Machine-learning estimates (not simulated directly)

formula	method	remark	predicted Tauc optical gap [eV]
amorphous B0.49Sr0.28Na0.23Ox	ML-r2SCAN with HSE06's shift	a learned potential made the glass; this method failed a lab check	5.73